formula	symmetry	theory	remark	result
Na2Fe(HgO3)(PO4)	No. 11	ML-HSE06	-	estimated band gap 2.8 eV
Rh(111) on a fluorite-type CaF2(110) substrate	-	ML-r²SCAN+rVV10	this method failed a lab check	separation work 0.6 J m-2
RbCuNpSe3	No. 63	ML-r²SCAN+rVV10	-	G 21 GPa
amorphous Fe51B34Ta9Zr6	-	ML-r²SCAN	a learned potential made the glass	density 8.3 g cm⁻³
Zr2WSi2	No. 166	ML-r²SCAN	-	G 100 GPa
Na/ZnO(10-10) interface	-	ML-r²SCAN with HSE06 band edges	this method failed a lab check	Schottky barrier height for electrons -0.2 eV
amorphous W74Ti26 oxide	-	ML-r²SCAN+rVV10	a learned potential made the glass	E 45 GPa
K(110) on B-ended ZrB2(0001) (aluminium diboride structure)	-	ML-r²SCAN+rVV10	this method failed a lab check	separation work 2.0 J m-2